Machine-learning estimates, not calculations

{"compound": "KBr(100) [Fm-3m]/K2Se3(110) [Cmc2_1] stack", "method": "estimated r²SCAN+rVV10", "ideal work of separation [J/m2]": 0.2}
{"compound": "PrMg(110) [Pm-3m]/BaTiO3(100) [P4mm] stack", "method": "estimated r²SCAN+rVV10", "remark": "this method failed a lab check: work of separation", "ideal work of separation [J/m2]": 2.4}
{"compound": "Pb(100) [Fm-3m]/FeAs2(010) [Pnnm] stack", "method": "estimated r²SCAN+rVV10", "remark": "this method failed a lab check: work of separation", "ideal work of separation [J/m2]": 1}
{"compound": "Fm-3m YB12(110) on I-42d AgInTe2(110)", "method": "estimated r²SCAN+rVV10", "remark": "this method failed a lab check: work of separation", "ideal work of separation [J/m2]": 1.4}
{"compound": "Al(001) on B-ended MoB2(0001) (rhombohedral MoB2 structure)", "method": "estimated r²SCAN+rVV10", "remark": "this method has passed no lab check, and failed one on pairs that react", "ideal work of separation [J/m2]": 2.7}
{"compound": "Fd-3m LiGa(111) on Fm-3m KCl(100)", "method": "estimated r²SCAN+rVV10", "remark": "this method failed a lab check: work of separation", "ideal work of separation [J/m2]": 0.3}
{"compound": "Be(10-10) [P6_3/mmc]/ZrN(100) [Fm-3m] stack", "method": "estimated r²SCAN+rVV10", "ideal work of separation [J/m2]": 2.1}
{"compound": "TaMoN(001) [P4/nmm]/TiRe(100) [Pm-3m] stack", "method": "estimated r²SCAN+rVV10", "ideal work of separation [J/m2]": 5.6}
{"compound": "CoAl(110) [Pm-3m]/TbTe(100) [Fm-3m] stack", "method": "estimated r²SCAN+rVV10", "ideal work of separation [J/m2]": 1.7}
{"compound": "MnPt(001) [P4/mmm]/CdF2(111) [Fm-3m] stack", "method": "estimated r²SCAN+rVV10", "remark": "this method failed a lab check: work of separation", "ideal work of separation [J/m2]": 1.3}
{"compound": "AgMg(110) on an orthorhombic perovskite-structured SrSnO3(001) substrate", "method": "estimated r²SCAN+rVV10", "remark": "this method failed a lab check: a work of adhesion's change between two substrates", "ideal work of separation [J/m2]": 2}
{"compound": "P6/mmm MgB2(10-10) on I41md NbAs(101)", "method": "estimated r²SCAN+rVV10", "ideal work of separation [J/m2]": 3.3}
{"compound": "P212121 ZnO2H2(001) on R-3m LiRhO2(0001)", "method": "estimated r²SCAN+rVV10", "ideal work of separation [J/m2]": 1.1}
{"compound": "Pm-3m NbRh3(110) on I4/mcm Hf2Ge(112)", "method": "estimated r²SCAN+rVV10", "ideal work of separation [J/m2]": 4.8}
{"compound": "ThCu2P2(10-11) [P-3m1]/CaO2(001) [I4/mmm] stack", "method": "estimated r²SCAN+rVV10", "ideal work of separation [J/m2]": 1.9}
{"compound": "La(111) [Fm-3m]/TaB(001) [Cmcm] stack", "method": "estimated r²SCAN+rVV10", "ideal work of separation [J/m2]": 3.3}
{"compound": "Nb3Se4(10-10) [P6_3/m]/NbFeSb(110) [F-43m] stack", "method": "estimated r²SCAN+rVV10", "remark": "this method failed a lab check: work of separation", "ideal work of separation [J/m2]": 1.6}
{"compound": "Pm-3m ScPt3(100) on Fm-3m LiI(100)", "method": "estimated r²SCAN+rVV10", "remark": "this method failed a lab check: work of separation", "ideal work of separation [J/m2]": 0.9}
{"compound": "Au2O3(010) [Fdd2]/Sr2GeSe4(100) [Ama2] stack", "method": "estimated r²SCAN+rVV10", "ideal work of separation [J/m2]": 1.6}
{"compound": "Pm-3m FeRh(100) on I41/amd Mo2N(001)", "method": "estimated r²SCAN+rVV10", "ideal work of separation [J/m2]": 4.6}
{"compound": "Ni3Ge(110) [Pm-3m]/Mo(110) [Im-3m] stack", "method": "estimated r²SCAN+rVV10", "ideal work of separation [J/m2]": 5.1}
{"compound": "Pd(111) on a B-terminated CuAl2-structured W2B(001) substrate", "method": "estimated r²SCAN+rVV10", "remark": "this method has passed no lab check, and failed one on pairs that react", "ideal work of separation [J/m2]": 4.3}
{"compound": "AlNbO4(001) [C2/m]/ZrSe3(101) [P2_1/m] stack", "method": "estimated r²SCAN+rVV10", "ideal work of separation [J/m2]": 0.3}
{"compound": "Th(111) [Fm-3m]/Ag2GeS3(110) [Cmc2_1] stack", "method": "estimated r²SCAN+rVV10", "remark": "this method failed a lab check: work of separation", "ideal work of separation [J/m2]": 3}